These calculated values have been blurred a little, so none is exact

The Ta_Zr-V_Zr pair with charge -3 in monoclinic ZrO2 was studied in approximate r2SCAN, where its hopping barrier for long-range diffusion (along [0 0 1]) equals 3.27 eV.
Within approximate r2SCAN, substitutional Sn on the In sublattice diffusing with a In vacancy in the -2 charge state in In2O3 (bixbyite) is found to have a migration barrier (in all three dimensions) of 2.65 eV.
Within approximate HSE06, the N_C-N_C complex in 4H-SiC (P63mc) (remark: N_C–N_C(+1) may not be converged) is found to have a +1/0 level, VBM-referenced of 3.51 eV.
Within approximate HSE06, C on N's site next to a vacancy of B in cubic BN (remark: C_N–v_B can rearrange into a lower defect) is found to have a E(-1/-2) − E_VBM of 2.55 eV.
Ti on Al's site next to Zr on Al's site in wurtzite AlN was studied in approximate HSE06, where its pair binding energy at total charge +2 equals -0.63 eV.
Within approximate HSE06, Cu on Zn's site next to F on O's site in wurtzite ZnO (P63mc) is found to have a binding energy (positive if they attract) (Fermi level at the valence band's top) of 0.13 eV.
Within approximate HSE06, a complex of Sn at a Ga site and an extra, interstitial H atom in β-Ga2O3 is found to have an equilibrium binding energy at the conduction band's bottom of 0.25 eV.
Within approximate HSE06, an interstitial F atom directly beside substitutional Li on the Ga site in wurtzite GaN (P63mc) (remark: Li_Ga–F_i can rearrange into a lower defect; F_i can rearrange into a lower defect) is found to have a binding energy of the complex formed via Li_Ga(-2) + F_i(-1) → Li_Ga–F_i(-3) of -0.93 eV.
Within approximate HSE06, a vacancy on the Sn site beside a vacancy on the O site in rutile SnO2 (remark: v_O–v_Sn(+2) can rearrange into a lower defect; the host may rearrange around v_O–v_Sn(+2); a lower state of v_O–v_Sn(+2) may be missing; v_O–v_Sn can rearrange into a lower defect; v_Sn(0) can rearrange into a lower defect; the host may rearrange around v_Sn(0); v_Sn can rearrange into a lower defect) is found to have a pair binding energy for a Fermi level at the valence band's top of 2.12 eV.
Within approximate HSE06, aluminum at a zinc site next to a vacant zinc site in InGaZnO4 (P2/m) (an ordered alloy) is found to have a binding energy for E_F pinned at the conduction band's bottom of 1.02 eV.
Within approximate HSE06, substitutional Mg on the Si site as a nearest neighbour of one C atom in place of a host Si atom in α-quartz SiO2 (P3221) (remark: the host may rearrange around C_Si–Mg_Si(+1); C_Si–Mg_Si can rearrange into a lower defect) is found to have a E(+1/0) − E_VBM of 1.4 eV.
Within approximate HSE06, the Si_Hf-V_Zr complex in Hf0.5Zr0.5O2 in hafnia's polar orthorhombic form, with Hf and Zr in alternate (001) planes (remark: the host may rearrange around Si_Hf–v_Zr(-1); Si_Hf–v_Zr can rearrange into a lower defect; the host may rearrange around v_Zr(-1); v_Zr can rearrange into a lower defect) is found to have a pair binding energy (Si_Hf(0) + v_Zr(-1) → Si_Hf–v_Zr(-1)) of 1.12 eV.